Estimates from a network trained on simulations for possibly hypothetical materials (not simulated directly):

| crystal | symmetry | functional | energy of formation [eV/atom] |
|---|---|---|---|
| Au1 Cu2 Pd1 | Fm3̄m | ML-r2SCAN | -0.12 |
| Ni2 Pd5 Sb1 | I4/mmm | ML-r2SCAN | -0.15 |
| Au6 S1 | R3̄ | ML-r2SCAN | 0.11 |
| EuPdIn | P-62m | ML-r2SCAN | -0.79 |
| K1 Mo2 O8 Tl1 | P3̄m1 | ML-r2SCAN | -1.88 |
| Ba5 O20 Rb2 Sr3 | P2 | ML-r2SCAN | -1.89 |
| Ba5HgSe3O15 | C2/m | ML-r²SCANh | -1.88 |
| Ba4 Mo1 O8 Ti1 | P2₁/c | ML-r2SCAN | -2.98 |
| Al1 Ge1 N1 Rh1 | P4/nmm | ML-r2SCAN | -0.59 |
| As12 In13 K6 Lu1 | P1̄ | ML-r²SCAN+rVV10 | -0.53 |
| Ir1 Nb4 Ru4 | I4/mmm | ML-r2SCAN | -0.29 |
| Fe4 Ga8 Mg3 O21 Sr3 | P1 | ML-r²SCAN+U | -2.28 |
| In3 Sb1 Se6 | P1̄ | ML-r²SCAN+rVV10 | -0.55 |
| Ba7Sr48Ir8O | Pm-3m | ML-r2SCAN | -0.18 |
| Ca3 Li2 O5 S2 Sc2 | I4/mmm | ML-r2SCAN | -2.96 |
| N5 Sc3 W1 | P1 | ML-r2SCAN | -1.57 |